Approximate values: calculated results with some random noise added.

Result for In for Ge in plane 4 (site 3, with 3 Ge and 1 Si as neighbours) at a contact of amorphous Ti0.50(Si,Ge)0.50 on Si0.5Ge0.5, sample 3, approximate HSE06+SOC level, segregation energy from the bulk: about -0.24 eV.
The value we adopt for the approximate r2SCAN with HSE06 band edges hole barrier of AlCo on a-ZrO2 (remark: a learned potential made the glass; doubtful) is about 3.9 eV.
Note that the approximate r2SCAN partition energy (inside In0.5Ga0.5As less inside InP) for Ga- or In-site Fe at the In0.5Ga0.5As-on-InP(001) interface (1.43 × 10¹⁴ atoms per square centimeter) is about 0.05 eV.
Result for KTaO3/LaSc0.75Lu0.25O3 on KTaO3(001), approximate dielectric-dependent hybrid+SOC level, hole barrier from the first layer into the second: -0.54 eV.
Entry for the Mg_Ga–Mg_Ga complex in zincblende gallium(III) arsenide: approximate HSE06 binding energy (positive if they attract) (between neutral defects) = about 0.00 eV.
According to approximate r2SCAN, the partition energy (inside AlAs less inside GaAs) for interfacial As-site Sb in the AlAs/GaAs(001) heterostructure (1.56 × 10¹⁴ atoms per square centimeter) equals about 0.40 eV.
The approximate HSE06+SOC number for the electron barrier from the first layer into the second of Si0.375Ge0.625/Si0.96875Sn0.03125 on Si0.5Ge0.5(001) is about -0.42 eV.
[approximate r2SCAN (VASP, unrelaxed)] The shift of the electron barrier for Sb_Si at the a-Ti0.50Si0.50/Si contact (sample 7, plane 1, site 3, neighbours: 4 Ti, 2 Si) is -0.12 eV.
System: Mo alloyed with Se (T = 750 K); functional: approximate r2SCAN; segregation energy at the deepest site: -1.96 eV.
Approximate r2SCAN | magnesium diffusing interstitially in ordered Hf0.5Zr0.5O2 (Pc, #7, ordered ferroelectric, doubly positive) | upper bound on the migration barrier (within the (0 1 0) plane) | about 2.68 eV
We consider the P_Si–As_Si complex in 4H-carborundum, for which the approximate HSE06 binding energy (positive if they attract) (between neutral defects) is about 0.24 eV.
In this work, the segregation energy from the bulk for As for Si in the film (site 13, with 6 Ti and 2 Si as neighbours) at a contact of amorphous Ti0.50Si0.50 on Si, sample 6 at the approximate HSE06+SOC level is about -0.75 eV.
For crystalline AlTi on a-ZrO2, interfacial oxygen 2 nm⁻² (remark: a learned potential made the glass), the approximate r2SCAN unrelaxed work of separation is about 3.47 J/m².
Checked the approximate HSE06 binding energy (positive if they attract) (between neutral defects) for F on O's site next to Ti on Al's site in alpha-Al2O3 (R-3c) and got about 3.01 eV.
This section concerns the Mg_Si–Mg_Si complex in alpha-quartz silicon dioxide (remark: Mg_Si–Mg_Si(-3) may not be converged; Mg_Si–Mg_Si(-4) may not be converged; Mg_Si–Mg_Si can rearrange into a lower defect), whose transition level below conduction band (-3/-4) in approximate HSE06 is 2.78 eV.
For sample 1 of the contact of amorphous Ti0.33Si0.67 on silicon with Si replaced by P at plane 5, site 2 (4 Si neighbours), the shift of the electron barrier at the approximate r2SCAN (VASP, relaxed, force limit: 0.015, k points: 4) level of theory is about -0.9 eV.
